Machine-learning estimates, not calculations

When Pt hopping via vacancies in TaC [Fm-3m] (rock-salt, on Ta's site, paired with a vacancy of Ta) is calculated with ML-r2SCAN, the hopping barrier for long-range diffusion is 4.56 eV.

We ran ML-r2SCAN on migration of interstitial C in MgO [Fm-3m] (rock-salt, charge +2) and found that its diffusion barrier is 2.36 eV.

We ran ML-predicted r2SCAN on K in interstitial configuration, q = +1 in bulk hexagonal BN and found that its energy barrier for diffusion (excluding formation) is 0.3 eV.

We ran ML-predicted r2SCAN on the +4 state of Sn on interstitial sites in orthorhombic Si2N2O and found that its diffusion barrier is 1.42 eV.